{"compound": "Os(0001) on KCl(110) (rock salt structure)", "method": "ML-r2SCAN+rVV10 with HSE06 band edges", "n-type Schottky barrier [eV]": 2.9}
{"compound": "Th2ScSbN2S", "space_group": "R3m, rhombohedral", "method": "ML-r2SCAN", "G [GPa]": 49}
{"compound": "Ca3Al5Si2Au9", "space_group": "P63/m, hexagonal", "method": "ML-r2SCAN", "E_f [eV/atom]": -0.6}
{"compound": "BiIrSr", "space_group": "P-62m, hexagonal", "method": "ML-r2SCAN", "bare plasma frequency ωpl [eV]": 3.0}